# Learned estimates of DFT results for known or invented materials

[ML-DFT-r2SCAN] WGe2 on BeTe(001): energy per unit interface area = 1.5 J/m2
[ML-DFT-r2SCAN] Y3Si5/3C-SiC(110): energy per unit interface area = 2.0 J/m2
[ML-DFT-r2SCAN] IrGa/Si(110), with P segregation: energy per unit interface area = -0.2 J/m2
[ML-DFT-r2SCAN] AuSn/β-Ga2O3(001): energy per unit interface area = 1.2 J/m2